| Crystal | Method | Remark | E_c − E_F at the interface [eV] |
|---|---|---|---|
| NiZn contact on Cd₂SeTe(001) | ML-r2SCAN with HSE06 band edges | this method failed a lab check | -0.01 |
| Pd2Ge on Si(111), with segregated Sb | ML-r2SCAN with HSE06 band edges | this method failed a lab check | 0.42 |
| Zr₃Ga₂ contact on ZnO(0001) | ML-r2SCAN with HSE06 band edges | this method failed a lab check | -0.65 |
| Ir contact on H-terminated diamond(111) | ML-r2SCAN with HSE06 band edges | this method failed a lab check | 4.77 |
| FeB₄ contact on O-terminated diamond(100) | ML-r2SCAN with HSE06 band edges | this method failed a lab check | 3.14 |
| Ca₅Sb₃ contact on InAs(100) | ML-r2SCAN with HSE06 band edges | this method failed a lab check | -0.65 |
| Nb₃Ir contact on diamond(100) | ML-r2SCAN with HSE06 band edges | this method failed a lab check | 3.95 |
| TiIr₃ contact on AlGaSb₂(110) | ML-r2SCAN with HSE06 band edges | this method failed a lab check | 0.49 |
| Ta₃Au contact on Si(111), with Zn segregated at the interface | ML-r2SCAN with HSE06 band edges | this method failed a lab check | 0.46 |
| MoAl₅ contact on SiGe(110) | ML-r2SCAN with HSE06 band edges | this method failed a lab check | 0.67 |
| ScNi₂Ga contact on O-terminated diamond(110) | ML-r2SCAN with HSE06 band edges | this method failed a lab check | 3.83 |
| LaRh3 on 3C-SiC(001) | ML-r2SCAN with HSE06 band edges | this method failed a lab check | 0.66 |
| ErSb contact on GaN(0001) | ML-r2SCAN with HSE06 band edges | this method failed a lab check; 4f levels left out | 0.73 |
| WNi₄ contact on Si(111), with Sb segregated at the interface | ML-r2SCAN with HSE06 band edges | this method failed a lab check | 0.46 |
| ZrMo₂ contact on diamond(110) | ML-r2SCAN with HSE06 band edges | this method failed a lab check | 4.27 |
| Au3In on 4H-SiC(000-1) | ML-r2SCAN with HSE06 band edges | this method failed a lab check | 2.26 |
| ErAu contact on Si(111) | ML-r2SCAN with HSE06 band edges | this method failed a lab check; 4f levels left out | 0.29 |
| NbRh3 on ZnSe(110) | ML-r2SCAN with HSE06 band edges | this method failed a lab check | 0.86 |
| ScEr contact on Si(100) | ML-r2SCAN with HSE06 band edges | this method failed a lab check; 4f levels left out | 0.07 |
| PdCu₃ contact on c-BN(001) | ML-r2SCAN with HSE06 band edges | this method failed a lab check | 3.55 |
| Rh₃Te₂ contact on Si(110) | ML-r2SCAN with HSE06 band edges | this method failed a lab check | 0.62 |
| RuSb on Cd2SeTe(110) | ML-r2SCAN with HSE06 band edges | this method failed a lab check | 0.09 |
| CrB₂ contact on GaAs(100) | ML-r2SCAN with HSE06 band edges | this method failed a lab check | 0.59 |
| ScPt contact on H-terminated diamond(110) | ML-r2SCAN with HSE06 band edges | this method failed a lab check | 4.77 |
| ScRh on AlGaSb2(110) | ML-r2SCAN with HSE06 band edges | this method failed a lab check | 0.34 |
| Hf₂Au contact on 6H-SiC(0001) | ML-r2SCAN with HSE06 band edges | this method failed a lab check | 0.95 |
| Pd3B on ZnS(001) | ML-r2SCAN with HSE06 band edges | this method failed a lab check | 1.49 |
| HfSn contact on GaN(10-10) | ML-r2SCAN with HSE06 band edges | this method failed a lab check | 0.50 |
| CaGe contact on 4H-SiC(000-1) | ML-r2SCAN with HSE06 band edges | this method failed a lab check | 2.56 |
| Ti2N on GaN(000-1) | ML-r2SCAN with HSE06 band edges | this method failed a lab check | 0.76 |
| PdBi₂ contact on InAlAs₂(110) | ML-r2SCAN with HSE06 band edges | this method failed a lab check | 0.66 |
| PtCoO₂ contact on β-Ga₂O₃(-201) | ML-r2SCAN with HSE06 band edges | this method failed a lab check | 2.00 |